{"formula": "TiNbSi2B2", "sg": "P4/m, No. 83", "xc": "ML-DFT (r2SCAN)", "rms Fermi velocity [×10⁵ m/s]": 5.23}
{"formula": "YMgAl4 intermetallic", "sg": "Cmcm, No. 63", "xc": "ML-DFT (r2SCAN)", "rms Fermi velocity [×10⁵ m/s]": 6.38}
{"formula": "CaHfSbAu4", "sg": "P3m1", "xc": "ML-r2SCAN+rVV10", "rms Fermi velocity [×10⁵ m/s]": 4.56}
{"formula": "Rh2PtAs (rhodium platinum arsenide)", "sg": "P4/mmm, No. 123", "xc": "ML-DFT (r2SCAN)", "rms Fermi velocity [×10⁵ m/s]": 3.68}
{"formula": "BaTiIn2 intermetallic", "sg": "Pnma, No. 62", "xc": "ML-DFT (r2SCAN)", "rms Fermi velocity [×10⁵ m/s]": 2.31}
{"formula": "CaZn2CrBiAs2", "sg": "P-3m1, No. 164", "xc": "ML-DFT (r2SCAN)", "rms Fermi velocity [×10⁵ m/s]": 5.11}
{"formula": "SnGe2BiRu6", "sg": "Pmmn", "xc": "ML-DFT (r2SCAN)", "rms Fermi velocity [×10⁵ m/s]": 2.96}
{"formula": "Mg2Ir2Sn intermetallic", "sg": "Immm, No. 71", "xc": "ML-DFT (r2SCAN)", "rms Fermi velocity [×10⁵ m/s]": 6.72}
{"formula": "Hf3AuN (hafnium gold nitride)", "sg": "C2/m, No. 12", "xc": "ML-DFT (r2SCAN)", "rms Fermi velocity [×10⁵ m/s]": 3.49}
{"formula": "Mn2NiInC (manganese nickel indium carbide)", "sg": "P4/mmm, No. 123", "xc": "ML-DFT (r2SCAN)", "rms Fermi velocity [×10⁵ m/s]": 3.12}
{"formula": "Ca6Ti18Al8Pd5Rh9", "sg": "Cmc21, No. 36", "xc": "ML-DFT (r2SCAN)", "rms Fermi velocity [×10⁵ m/s]": 1.89}
{"formula": "NbPd6Sb (niobium palladium antimonide)", "sg": "P4/mmm, No. 123", "xc": "ML-DFT (r2SCAN)", "rms Fermi velocity [×10⁵ m/s]": 3.36}